Estimates from a network trained on simulations for real and hypothetical materials (not first-principles results).

With ML-HSE06+SOC, we obtain for the SiGe (65.625% Ge)–SiGe (46.875% Ge) heterointerface, coherently strained to (001)-oriented GaAs (remark: this method failed a lab check) an electron barrier from the first layer into the second of -0.2 eV.

Calculations on Al0.0625Ga0.9375As0.0625Sb0.9375/In0.375Al0.4375Ga0.1875Sb on InAs(001) with ML-HSE06+SOC (remark: this method failed a lab check) yield an electron barrier from the first layer into the second of 0.3 eV.

With ML-HSE06+SOC, we obtain for the SiGe (65.625% Ge)–Sn heterointerface, coherently strained to (001)-oriented Si (remark: this method failed a lab check) an electron barrier from the first layer into the second of -0.1 eV.

With ML-HSE06+SOC, we obtain for CdS0.125Te0.875/Hg0.6875Cd0.3125S0.125Se0.0625Te0.8125 on CdTe(001) (remark: this method failed a lab check) an electron barrier from the first layer into the second of -0.8 eV.

Calculations on the InAlP (6.25% In)–AlAsP (37.5% P) heterointerface, coherently strained to (001)-oriented GaAs0.5625P0.4375 with ML-HSE06+SOC (remark: this method failed a lab check) yield an electron barrier from the first layer into the second of 0.2 eV.

With ML-HSE06+SOC, we obtain for the AlGaSb (93.75% Al)–InGaSb (12.5% In) heterointerface, coherently strained to (001)-oriented InAs (remark: this method failed a lab check) an electron barrier from the first layer into the second of -0.5 eV.

With ML-HSE06+SOC, we obtain for Si0.71875Ge0.28125/Si0.8125Ge0.1875 on Si0.53125Ge0.46875(110) (remark: this method failed a lab check) an electron barrier from the first layer into the second of -0.1 eV.

Calculations on GaAs/Al0.5625Ga0.4375As0.625Sb0.375 on InP(001) with ML-HSE06+SOC (remark: this method failed a lab check) yield an electron barrier from the first layer into the second of 0.7 eV.

Calculations on the ZnSTe (62.5% Te)–InPSb (12.5% Sb) heterointerface, coherently strained to (001)-oriented In0.75Ga0.25As with ML-HSE06+SOC (remark: this method failed a lab check) yield an electron barrier from the first layer into the second of -0.7 eV.

Calculations on the MgTe–HgCdTe (6.25% Hg) heterointerface, coherently strained to (001)-oriented CdTe with ML-HSE06+SOC (remark: this method failed a lab check) yield an electron barrier from the first layer into the second of -1.1 eV.

With ML-HSE06+SOC, we obtain for the In0.4375Al0.5625As0.4375Sb0.5625–InAsP (31.25% P) heterointerface, coherently strained to (001)-oriented GaSb (remark: this method failed a lab check) an electron barrier from the first layer into the second of -0.9 eV.

With ML-HSE06+SOC, we obtain for InAs/AlAs0.125Sb0.875 on AlAs0.55Sb0.45(001) (remark: this method failed a lab check) an electron barrier from the first layer into the second of 1.1 eV.

With ML-HSE06+SOC, we obtain for InAs0.1875P0.8125/Al0.6875Ga0.3125As0.25Sb0.75 on In0.0625Ga0.9375As(001) (remark: this method failed a lab check) an electron barrier from the first layer into the second of 0.4 eV.

With ML-HSE06+SOC, we obtain for the InAlAs (56.25% In)–In0.4375Al0.0625Ga0.5P heterointerface, coherently strained to (001)-oriented AlP (remark: this method failed a lab check) an electron barrier from the first layer into the second of 0.3 eV.

Calculations on the Cd0.8125Mg0.1875S0.9375Te0.0625–CdS0.8125Se0.0625Te0.125 heterointerface, coherently strained to (001)-oriented InAs0.25P0.75 with ML-HSE06+SOC (remark: this method failed a lab check) yield an electron barrier from the first layer into the second of -0.2 eV.

Calculations on the AlGaAs (56.25% Al)–Al0.4375Ga0.5625As0.75Sb0.25 heterointerface, coherently strained to (001)-oriented Al0.3125Ga0.6875As with ML-HSE06+SOC (remark: this method failed a lab check) yield an electron barrier from the first layer into the second of 0.0 eV.

With ML-HSE06+SOC, we obtain for the InP–In0.125Al0.5Ga0.375Sb heterointerface, coherently strained to (001)-oriented In0.125Al0.875Sb (remark: this method failed a lab check) an electron barrier from the first layer into the second of 0.9 eV.

With ML-HSE06+SOC, we obtain for the GaAsSb (56.25% Sb)–ZnMgSe (31.25% Zn) heterointerface, coherently strained to (110)-oriented InP (remark: this method failed a lab check) an electron barrier from the first layer into the second of 0.2 eV.

Calculations on the InGaAs (56.25% In)–CdMgS (56.25% Cd) heterointerface, coherently strained to (001)-oriented Zn0.1875Cd0.8125Se with ML-HSE06+SOC (remark: this method failed a lab check) yield an electron barrier from the first layer into the second of 0.6 eV.

Calculations on AlP/Si0.96875Ge0.03125 on GaP(001) with ML-HSE06+SOC (remark: this method failed a lab check) yield an electron barrier from the first layer into the second of 0.0 eV.

Calculations on ZnS0.9375Te0.0625/Si0.3125Ge0.6875 on GaAs(110) with ML-HSE06+SOC (remark: this method failed a lab check) yield an electron barrier from the first layer into the second of 0.0 eV.

With ML-HSE06+SOC, we obtain for the InAsP (75% P)–AlAsSb (56.25% Sb) heterointerface, coherently strained to (110)-oriented In0.25Al0.125Ga0.625As (remark: this method failed a lab check) an electron barrier from the first layer into the second of 0.3 eV.

With ML-HSE06+SOC, we obtain for the InAlAs (50% In)–Al0.5Ga0.5As0.3125Sb0.6875 heterointerface, coherently strained to (001)-oriented Zn0.125Cd0.875Se (remark: this method failed a lab check) an electron barrier from the first layer into the second of 0.6 eV.

With ML-HSE06+SOC, we obtain for In0.5Ga0.5As/AlAs0.6875P0.3125 on GaAs(001) (remark: this method failed a lab check) an electron barrier from the first layer into the second of 0.3 eV.

With ML-HSE06+SOC, we obtain for the Ge–In0.0625Al0.1875Ga0.75Sb heterointerface, coherently strained to (001)-oriented InAs (remark: this method failed a lab check) an electron barrier from the first layer into the second of 0.9 eV.

With ML-HSE06+SOC, we obtain for the GaAsSb (81.25% Sb)–GaAsP (6.25% P) heterointerface, coherently strained to (001)-oriented GaP0.9375Sb0.0625 (remark: this method failed a lab check) an electron barrier from the first layer into the second of 0.2 eV.

Calculations on the InGaAs (50% In)–Hg0.6875Zn0.25Cd0.0625Se heterointerface, coherently strained to (001)-oriented InP with ML-HSE06+SOC (remark: this method failed a lab check) yield an electron barrier from the first layer into the second of -0.6 eV.

With ML-HSE06+SOC, we obtain for the In0.0625Al0.1875Ga0.75As–In0.4375Al0.1875Ga0.375As0.5Sb0.5 heterointerface, coherently strained to (001)-oriented GaAs (remark: this method failed a lab check) an electron barrier from the first layer into the second of -0.1 eV.

With ML-HSE06+SOC, we obtain for the AlGaAs (68.75% Al)–Al0.5625Ga0.4375As0.4375Sb0.5625 heterointerface, coherently strained to (001)-oriented In0.625Al0.375As (remark: this method failed a lab check) an electron barrier from the first layer into the second of 0.4 eV.

With ML-HSE06+SOC, we obtain for the SiSn (12.5% Sn)–SiGe (6.25% Ge) heterointerface, coherently strained to (001)-oriented Si0.25Ge0.75 (remark: this method failed a lab check) an electron barrier from the first layer into the second of -0.2 eV.

Calculations on the ZnSSe (56.25% Se)–Al0.25Ga0.75As0.3125P0.6875 heterointerface, coherently strained to (001)-oriented GaAs with ML-HSE06+SOC (remark: this method failed a lab check) yield an electron barrier from the first layer into the second of 0.0 eV.

Calculations on the AlGaSb (37.5% Al)–In0.375Al0.625As0.75P0.25 heterointerface, coherently strained to (110)-oriented InP with ML-HSE06+SOC (remark: this method failed a lab check) yield an electron barrier from the first layer into the second of -0.1 eV.